Machine-learned estimates follow: all values approximate what the named method would give, and none is a calculation or measurement. Some random noise has been added.

Modelling the nearest-neighbour pair of Cr substituting for Si and Al at an interstitial site in SiGe, ordered as zinc blende (the real alloy is random) with ML-predicted HSE06, one finds that the neutral binding energy (referenced to the two isolated neutral defects, positive if pairing is favoured) is 2.57 eV.
In this work, the total association energy (energy released when the vacancy and all dopants come together, all species neutral) for a vacancy whose nearest neighbours include one Ge and one C in Si at the ML-predicted HSE06 level is about 0.81 eV.
Going by ML-predicted HSE06, the interstitial binding energy (relative to the existing neutral cluster and a distant neutral interstitial, positive if bound) for Ge (Fd-3m) containing one H atom in an interstitial position attached to the BiV cluster should be 2.2 eV.
Method: ML-predicted HSE06; property: binding energy; structure: substitutional Cu on the Ge site next to Au at an interstitial site in germanium (remark: all defects neutral); value: 1.80 eV.
The ML-predicted HSE06 prediction for the neutral-interstitial binding energy of an interstitial Ti atom held at a complex of one vacancy and three Ga on adjoining lattice sites in germanium is 2.8 eV.
The interstitial trapping energy obtained with ML-predicted HSE06 for the dopant-decorated vacancy Te4V in Ge (Fd-3m) with one Na atom in an interstitial position attached (remark: all defects neutral) is 0.7 eV.
The ML-predicted HSE06 number for the pair dissociation energy (energy needed to split the neutral pair into isolated neutral defects) of an extra Al atom between lattice sites in the first coordination shell of H occupying one Si site in SiGe (F-43m) is 4.01 eV.
